compound	symmetry	theory	vacuum work function [eV]
(010)-oriented Ho4HgS2 surface	Cmcm	ML-r2SCAN+D4	3.22